- Nb1 S13 Ta16 (space group P2): ML-r2SCAN meta-GGA K0 144 GPa
- amorphous Ta48Zr23Y21Si8 oxide: ML-r2SCAN+rVV10 (remark: a learned potential made the glass) tensile modulus 104 GPa
- RuAl(110)/IrO2(100): ML-r2SCAN+rVV10 (remark: this method failed a lab check) W_sep 3.53 J/m²
- Sr3CuP2 (space group P3m1), Sr migration by the interstitial mechanism, path: the easiest: ML-r2SCAN+rVV10 on a learned potential's paths diffusion barrier 0.66 eV
- (10-14)-oriented Rb1 Sc1 Te2 surface (space group R-3m): ML-r2SCAN meta-GGA ionization potential 4.41 eV
- As1 Ga1 Gd2 O7 (space group Imma): ML-r2SCAN meta-GGA r2SCAN-calculated ε_inf 4.32
- Zn0.38In0.37Zr0.25O1.435 glass: ML-r2SCAN+rVV10 (remark: a learned potential made the glass) ΔEf -2.26 eV per atom
- Zr2AgB3 (space group P-3m1), B and Zr on each other's sites, charge: 0: ML-r2SCAN meta-GGA energy cost of swapping two nearby atoms 6.69 eV
- a-Ti0.6Be0.4O1.37N0.15/WSe2 monolayer heterojunction: ML-r2SCAN with hybrid band edges (remark: a learned potential made the glass; this method failed a lab check) conduction-band offset (Ti0.6Be0.4O1.37N0.15 minus WSe2) 0.08 eV
- AuGaS2 (space group Cc), As on S's site, in the growth that favours it most: ML-r2SCAN with HSE06 band edges (remark: further charges may be stable) formation energy with the Fermi level at midgap 0.84 eV
- AlGaN2(000-1) contacted by V3B2: ML-r2SCAN with HSE06 band edges (remark: this method failed a lab check) barrier height ΦBn 1.60 eV
- O8 Pt1 Zr3 (space group P2): ML-r2SCAN meta-GGA r2SCAN-calculated ε_inf 5.72
- Ca1 F12 Ta2 (space group P-1), O incorporated on the F sublattice (O(F)): ML-r2SCAN+rVV10 with HSE06 band edges (remark: further charges may be stable) (+/0) level relative to the valence band maximum 1.86 eV
- Hf3Fe4Ge (space group I-42m): ML-DFT (PBEsol) K0 188 GPa
- Bi1 Se1 Te1 (space group P2_1/c): ML-HSE06 hybrid DFT estimated VBM–CBM gap 0.60 eV
- (110)-oriented B2 Mg2 Pd5 Ti1 surface (space group P4/mbm): ML-r2SCAN meta-GGA work function Φ 4.10 eV
- LiMgInS3 (space group Imm2): ML-HSE06 hybrid DFT electronic contribution to the dielectric constant 5.64
- F6 K2 Pd1 (space group Fm-3m), native F interstitial (F(i)): ML-r2SCAN with HSE06 band edges (remark: further charges may be stable) (+/0) level relative to the valence band maximum 0.71 eV
- B6 Np1 Ti2 (space group Immm), neutral Np vacancy defect (Vac(Np)), neptunium-rich environment: ML-r2SCAN meta-GGA defect formation energy 3.87 eV
- Ir1 Mo1 Re2 V8 (space group Pm): ML-r2SCAN meta-GGA estimated VBM–CBM gap 0.00 eV
- C2 Pa1 W1 (space group P4/nmm): ML-r2SCAN, quasi-harmonic to first order r2SCAN-calculated average linear thermal expansivity at room temperature 5.4 ppm/K
- RbZnAlAs2 (space group Cmme): ML-r2SCAN+rVV10 hole effective mass 0.64 m_e
- Ag1 Au1 In2 Sr3 (space group P4mm): ML-r2SCAN meta-GGA E_form -0.52 eV per atom
- Si0.44Al0.41Sr0.15O1.645 glass: ML-r2SCAN meta-GGA (remark: a learned potential made the glass) formation energy E_f -3.09 eV per atom